Learned estimates of DFT results for known or invented materials:

| Crystal | Method | Remark | Interface separation energy [J/m²] |
|---|---|---|---|
| cubic LaMg2(110) deposited on cubic GaAs(110) | ML-r²SCAN+rVV10 | this method failed a lab check | 1.9 |